1. PbTiO3–LaIn0.25Al0.75O3 heterointerface on CaTiO3(001): an ML model of a dielectric-dependent hybrid+SOC (remark: this method failed a lab check) valence-band edge of PbTiO3 above that of LaAl0.75In0.25O3 1.39 eV
2. β-AlGa0.75In0.25O3–β-Al1.5In0.25Ga0.25O3 heterointerface on β-Ga2O3(001): an ML model of a dielectric-dependent hybrid+SOC (remark: this method failed a lab check) valence-band edge of β-AlIn0.25Ga0.75O3 above that of β-Al1.5In0.25Ga0.25O3 0.16 eV
3. Sr0.5Pb0.5Zr0.5Hf0.5O3–CaSn0.25Zr0.75O3 heterointerface on GdScO3(001): an ML model of a dielectric-dependent hybrid+SOC (remark: this method failed a lab check) valence-band edge of Sr0.5Pb0.5Zr0.5Hf0.5O3 above that of CaZr0.75Sn0.25O3 1.36 eV
4. LaGaO3–Ca0.5Ba0.5TiO3 heterointerface on SrTiO3(001): an ML model of a dielectric-dependent hybrid+SOC (remark: this method failed a lab check) valence-band edge of LaGaO3 above that of Ba0.5Ca0.5TiO3 -0.28 eV
5. Ba0.5Pb0.5Sn0.5Ti0.5O3–KNbO3 heterointerface on KTa0.5Nb0.5O3(001): an ML model of a dielectric-dependent hybrid+SOC (remark: this method failed a lab check) valence-band edge of Ba0.5Pb0.5Sn0.5Ti0.5O3 above that of KNbO3 0.39 eV
6. LaGaO3/La0.5Bi0.5LuO3 on SrTiO3(001): an ML model of a dielectric-dependent hybrid+SOC (remark: this method failed a lab check) valence-band edge of LaGaO3 above that of La0.5Bi0.5LuO3 -1.17 eV
7. PbGe0.5Hf0.5O3–NaTaO3 heterointerface on PrScO3(001): an ML model of a dielectric-dependent hybrid+SOC (remark: this method failed a lab check) valence-band edge of PbHf0.5Ge0.5O3 above that of NaTaO3 0.79 eV
8. SrZrO3–Sr0.5Ba0.5HfO3 heterointerface on LaScO3(001): an ML model of a dielectric-dependent hybrid+SOC (remark: this method failed a lab check) valence-band edge of SrZrO3 above that of Ba0.5Sr0.5HfO3 -0.03 eV